Estimates, from a fitted model

# ML-estimated band gap energy [eV]; ML-estimated thermal conductivity λ [W m⁻¹ K⁻¹]
CsNbSO6: 3.7 1.50
Ni₂LuMnO₆: 1.1 3.56
Bi₂Te₁.₈₁S₁.₁₉: 0.25 0.94
Ce₂P₀.₈SeN₁.₂: 1.2 2.58
AgHf₂(AsO₄)₃: 4.4 2.74
Cd₀.₅₆Zn₀.₂₄In₂.₁Ag₀.₁Te₄: 1.1 1.04
K₂HgSn₃Se₈: 1.9 0.58
CaCe₂Mn₉OF₂₆: 4.7 2.15
Ba3TlS4Br: 2.6 0.71
Cs₂SnI₄.₉₁Br₁.₀₉: 1.4 0.382
NaLi2YbSe3: 2.1 1.65
K₂SrGeS₄: 3.8 1.32
La3Si0.97Ge0.03AgS7: 2.7 0.95
CuBr₁.₉₆Cl₀.₀₄: 1.6 1.83
Bi0.1In1.9Se3: 1.7 0.96
Bi₀.₆Sb₁.₄Te₂S: 0.33 0.76
Al3Tl2AgSe6 (space group C2/c): 2.1 0.493
Y₄Se₇S: 1.2 2.07
Sm0.6Sr0.4MnO3 (space group P2/c): 1.1 6.6
Yb₂Mg₂Cd₂HgSe₈: 1.9 1.26
Sc0.998Mn0.002NbO4: 4.8 4.07
Cd₃Ti₃O₁₀ (space group #4): 3.6 2.71
RbAsS₃: 2.4 1.20
Rb₃Co₀.₈Cu₀.₂O₂ (space group #62): 1.6 0.88
Y₃P₇Au: 0.8 3.62
Pd₀.₁₅Pb₀.₈₅I₂ (space group #164): 1.7 0.474
NiTi₁.₈₈Zr₀.₁₂O₅: 2.4 3.14
KCl₀.₀₅F₀.₉₅: 10.0 4.87
Cu₂NaScS₄: 1.3 1.68
Sm₂SiSeO₄: 3.2 2.20
EuGeHgTe₄ (space group #40): 1.2 0.57
Sr₄.₂Pb₀.₈V₃O₁₂F: 3.3 1.42